* CsK5BaSi8O20 (space group Pm), temperature: 300: ML-r2SCAN meta-GGA isotopically pure average lattice thermal conductivity at 300 K (r2SCAN, BTE) 0.79 W/(m·K)
* KGe3N3 (space group P3): ML-r2SCAN meta-GGA isotopically pure average lattice thermal conductivity at 300 K (r2SCAN, BTE) 12.2 W/(m·K)